Surrogate-model predictions

According to estimated r²SCAN+rVV10, Sc3InN(111)/ZrB12(111) has a work of separation of 5.88 J/m². At the estimated r²SCAN+rVV10 level, Fm-3m Co2MnSi(110) on Fm-3m CaSe(100) (remark: this method failed a lab check: work of separation) shows a work of separation of 0.85 J/m². At the estimated r²SCAN+rVV10 level, Pt(100)/YB4(001) shows a work of separation of 4.73 J/m². At the estimated r²SCAN+rVV10 level, Ti(10-11)/PrPt2(100) shows a work of separation of 4.18 J/m².